formula  symmetry  functional  result
CuYCsSe₃  Cmcm, #63  ML-r²SCAN+rVV10 shifted to the HSE06 gap  refractive index at long wavelengths 2.90
RuLa₂Si₃  P6/mmm, #191  ML-r²SCAN  net magnetic moment 0.001 μB per atom
Zr₁₁AsO₂₄  P1, #1  ML-r²SCAN+U and HSE06  largest thickness coupling k2 3.04 %
(221̄)-oriented Cu₄V₅TaO₁₉ surface  C2/c, #15  ML-r²SCAN  filled surface states above valence top 0.240 eV